formula & symmetry & theory & Abbe value \\
\hline
B$_6$H$_{10}$O & P3 & ML-r2SCAN+rVV10 shifted to the HSE06 gap & 44.0 \\
Ca$_5$MgO$_6$ (calcium magnesium oxide) & C2/m & ML-r2SCAN shifted to the HSE06 gap & 44.5 \\
Eu$_2$SrNpF$_8$ (europium strontium neptunium fluoride) & Pmmm & ML-r2SCAN shifted to the HSE06 gap & 16.2 \\
CsYF$_4$ (cesium yttrium fluoride) & P4/nmm & ML-r2SCAN+U shifted to the HSE06 gap & 88 \\